* CdIrRh2 in P4/mmm, No. 123: ML-DFT-r2SCAN solar absorptance of an opaque sample 25.8 %
* Ca3Ag2Al2O5Se2 in I4/mmm, No. 139, at 300 kelvin: ML-DFT-r2SCAN median lifetime of the phonons responsible for heat conduction 0.97 ps